According to ML-r2SCAN+rVV10, bilayer WS3 (remark: this method failed a lab check) has a separation energy per unit area of 0.313 J m⁻².
According to ML-r2SCAN+rVV10, bilayer HfGeSe4 (remark: this method failed a lab check) has a separation energy per unit area of 0.310 J m⁻².
At the ML-r2SCAN+rVV10 level, bilayer Nb3RhSe8 (remark: this method failed a lab check) shows a separation energy per unit area of 0.356 J m⁻².
At the ML-r2SCAN+rVV10 level, bilayer LaAgP2Se6 (remark: this method failed a lab check) shows a separation energy per unit area of 0.261 J m⁻².
At the ML-r2SCAN+rVV10 level, bilayer NbOCl2 (remark: this method failed a lab check) shows a separation energy per unit area of 0.218 J m⁻².
According to ML-r2SCAN+rVV10, bilayer Sn2PtS6 (remark: this method failed a lab check) has a separation energy per unit area of 0.278 J m⁻².
At the ML-r2SCAN+rVV10 level, bilayer TaPtS5 (remark: this method failed a lab check) shows a separation energy per unit area of 0.336 J m⁻².
According to ML-r2SCAN+rVV10, bilayer MoNiTeO6 (remark: this method failed a lab check) has a separation energy per unit area of 0.522 J m⁻².
According to ML-r2SCAN+rVV10, bilayer NbO2 (remark: this method failed a lab check) has a separation energy per unit area of 0.411 J m⁻².
According to ML-r2SCAN+rVV10, bilayer CaBr2 (remark: this method failed a lab check) has a separation energy per unit area of 0.173 J m⁻².
At the ML-r2SCAN+rVV10 level, bilayer TlSiTe3 (remark: this method failed a lab check) shows a separation energy per unit area of 0.307 J m⁻².
At the ML-r2SCAN+rVV10 level, bilayer VTe2Br2 (remark: this method failed a lab check) shows a separation energy per unit area of 0.240 J m⁻².